β-Al2O3/β-AlIn0.25Ga0.75O3 on β-Ga2O3(001) | an ML model of a dielectric-dependent hybrid+SOC (remark: this method failed a lab check) | electron barrier from β-Al2O3 into β-AlIn0.25Ga0.75O3: -1.24 eV
Cu6S8SiW [P6_3mc, no. 186] | ML-r2SCAN+rVV10 (remark: without LO-TO splitting) | maximum zone-center phonon frequency (no LO-TO splitting): 533 cm⁻¹
SiO2-B2O3-Al2O3 glass (18.4 mol% B2O3 and 13.2 mol% Al2O3, balance SiO2) | ML-r2SCAN with HSE06's shift (remark: a learned potential made the glass; this method failed a lab check) | predicted E_g (Tauc): 7.28 eV
P4132 Nb3Al2C(100) on Fm-3m ThN(111) | ML-r2SCAN+rVV10 (remark: this method failed a lab check) | W_sep: 3.45 J/m²
6H-SiC(0001) with a V2H overlayer | ML-r2SCAN meta-GGA | specific interfacial energy: 1.32 J/m²
C5H12CuN2O4 [P-1, no. 2] | ML-HSE06 hybrid DFT | high-frequency dielectric constant ε_∞: 2.58
AtCl2Li3 [Imm2, no. 44], (112) surface plane | ML-r2SCAN meta-GGA | IP: 6.15 eV
Ba2H4O [P2_1/m, no. 11], H interstitial, in the growth that favours it most | ML-r2SCAN with HSE06 band edges (remark: further charges may be stable) | E_form (E_F at midgap): 0.51 eV